Machine-learning estimates, not calculations

The (Y<sub>Al</sub>–Ni<sub>i</sub>) defect complex in corundum (Al<sub>2</sub>O<sub>3</sub>) was studied in ML-predicted HSE06, where its binding energy E<sub>b</sub> (neutral defects, positive means attraction) equals 0.3 eV.

Within ML-estimated HSE06, the (Ta<sub>B</sub>–Co<sub>i</sub>) defect complex in c-AsB is found to have a binding energy E<sub>b</sub> (Ta<sub>B</sub><sup>+1</sup> + Co<sub>i</sub><sup>+1</sup> -> (Ta<sub>B</sub>-Co<sub>i</sub>)<sup>+2</sup>, positive means attraction) of -0.15 eV.

The (Sn<sub>Si</sub>–V<sub>O</sub>) defect complex in low quartz (O<sub>2</sub>Si) was studied in estimated HSE06, where its binding energy E<sub>b</sub> (Sn<sub>Si</sub><sup>0</sup> + V<sub>O</sub><sup>+2</sup> -> (Sn<sub>Si</sub>-V<sub>O</sub>)<sup>+2</sup>, positive means attraction) equals 1.24 eV.

The (Mg<sub>Hf</sub>–Si<sub>O</sub>) defect complex in monoclinic HfO<sub>2</sub> [#14] was studied in ML-estimated HSE06, where its binding energy E<sub>b</sub> (Mg<sub>Hf</sub><sup>-2</sup> + Si<sub>O</sub><sup>+4</sup> -> (Mg<sub>Hf</sub>-Si<sub>O</sub>)<sup>+2</sup>, positive means attraction) equals 3.81 eV.

Within ML-estimated HSE06, La on Ga's site next to Si on Ga's site in wurtzite GaN [P63mc] is found to have a binding energy E<sub>b</sub> (Fermi energy at the conduction band edge, positive means attraction) of 0.21 eV.

Within estimated HSE06, the (As<sub>Si</sub>–Pd<sub>Si</sub>) defect complex in Si is found to have a binding energy E<sub>b</sub> (Fermi energy at the valence band edge, positive means attraction) of 0.05 eV.

Te on Si's site next to interstitial O in 4H-SiC [P63mc] was studied in estimated HSE06, where its binding energy E<sub>b</sub> (Te<sub>Si</sub><sup>0</sup> + O<sub>i</sub><sup>-2</sup> -> (Te<sub>Si</sub>-O<sub>i</sub>)<sup>-2</sup>, positive means attraction) equals 0.82 eV.

The (Ge<sub>Al</sub>–Si<sub>Al</sub>) defect complex in AlAs was studied in surrogate HSE06, where its binding energy E<sub>b</sub> (neutral defects, positive means attraction) equals -0.14 eV.

Within ML-HSE06, the (N<sub>B</sub>–Si<sub>B</sub>) defect complex in hexagonal BN is found to have a binding energy E<sub>b</sub> (Fermi energy at the valence band edge, positive means attraction) of -0.99 eV.

Within surrogate HSE06, the (Mg<sub>Ge</sub>–K<sub>i</sub>) defect complex in rutile GeO<sub>2</sub> is found to have a binding energy E<sub>b</sub> (Mg<sub>Ge</sub><sup>-2</sup> + K<sub>i</sub><sup>+1</sup> -> (Mg<sub>Ge</sub>-K<sub>i</sub>)<sup>-1</sup>, positive means attraction) of 1.18 eV.

Within ML-predicted HSE06, the (Ge<sub>C</sub>–La<sub>C</sub>) defect complex in diamond (C) is found to have a binding energy E<sub>b</sub> (Fermi energy at the valence band edge, positive means attraction) of 1.29 eV.

The (In<sub>Zr</sub>–Si<sub>Hf</sub>) defect complex in HfO<sub>4</sub>Zr [#7] (an ordered alloy) was studied in estimated HSE06, where its binding energy E<sub>b</sub> (In<sub>Zr</sub><sup>-1</sup> + Si<sub>Hf</sub><sup>0</sup> -> (In<sub>Zr</sub>-Si<sub>Hf</sub>)<sup>-1</sup>, positive means attraction) equals 0.33 eV.